Estimates for ideal, clean interfaces

Compound; Method; Remark; Work of separation [J/m²]
Pm-3n Nb3Sn(110) on P63/mmc Ta2GaC(0001); estimated r2SCAN+rVV10; -; 4.55
Pd(111) on V-ended V2AlC(0001) (211 MAX structure); estimated r2SCAN+rVV10; this method has passed no lab check, and failed one on pairs that react; 5.37
film of NbGa3(101) on KCuO2(010); estimated r2SCAN+rVV10; this method failed a lab check: work of separation; 0.36
film of rhombohedral Ga2O3(0001) on ScAlO3(110); estimated r2SCAN+rVV10; -; 2.13
film of SrPd5(11-21) on ZrB12(111); estimated r2SCAN+rVV10; -; 3.73
film of Ir(111) on PtSi(011); estimated r2SCAN+rVV10; -; 3.66
R-3m RbTbS2(10-14) on Cmcm BaCu4S3(011); estimated r2SCAN+rVV10; -; 0.8
AgMg(110)–RuB2(210) interface; estimated r2SCAN+rVV10; this method has passed no lab check, and failed one on pairs that react; 2.58
film of LaH2(111) on BiPO4(0001); estimated r2SCAN+rVV10; this method failed a lab check: work of separation; 1.73
Ce(001)–WO2(111) interface; estimated r2SCAN+rVV10; this method has passed no lab check, and failed one on pairs that react; 2.63
P4132 Nb3Al2C(110) on P4/mcc NbTe4(100); estimated r2SCAN+rVV10; -; 1.75
film of MgAg(100) on InTe(100); estimated r2SCAN+rVV10; -; 1.18
film of tetragonal YSi2(103) on Ti3SiC2(0001); estimated r2SCAN+rVV10; -; 3.63
P-3m1 PtTe2(0001) on Pm-3m PaIr3(100); estimated r2SCAN+rVV10; -; 2.17
film of TiRu(100) on Mo2C(101); estimated r2SCAN+rVV10; -; 5.45
Pt(111)–WSi2(001) interface; estimated r2SCAN+rVV10; this method has passed no lab check, and failed one on pairs that react; 4.87
film of Nb4N5(100) on Os(10-10); estimated r2SCAN+rVV10; -; 3.43
film of ThIr5(10-10) on YGe(001); estimated r2SCAN+rVV10; -; 3.91
Pt(111) on NaCl(001) (rock salt structure); estimated r2SCAN+rVV10; this method failed a lab check: a work of adhesion's change between two substrates; 0.54
film of ZrSi(001) on CoSi2(111); estimated r2SCAN+rVV10; -; 2.85
film of BaF2(111) on BaTiF6(10-10); estimated r2SCAN+rVV10; -; 0.34
film of LaTe(100) on V3Ge(110); estimated r2SCAN+rVV10; -; 2.08
P63/mmc TaS2(0001) on P42/mnm GeO2(100); estimated r2SCAN+rVV10; this method failed a lab check: work of separation; 0.27
film of Ta5Si3(110) on Sr2SnS4(100); estimated r2SCAN+rVV10; this method failed a lab check: work of separation; 2.21
film of Na(110) on Ni3Sn4(20-1); estimated r2SCAN+rVV10; -; 1.28
film of TbHg(110) on LiPb(11-20); estimated r2SCAN+rVV10; -; 1.63
film of YbHg(100) on FeSi(110); estimated r2SCAN+rVV10; this method failed a lab check: work of separation; 2.8
film of NaNO3(10-14) on InF3(10-14); estimated r2SCAN+rVV10; -; 1.03
film of CoAl(100) on Si(100); estimated r2SCAN+rVV10; this method failed a lab check: work of separation; 6.27
film of CrO2(100) on SrCuAs(10-10); estimated r2SCAN+rVV10; this method failed a lab check: work of separation; 1.53
Fm-3m Rh(110) on F-43m BN(100); estimated r2SCAN+rVV10; this method failed a lab check: work of separation; 3.4
film of CaF2(110) on CaZrO3(100); estimated r2SCAN+rVV10; -; 1.37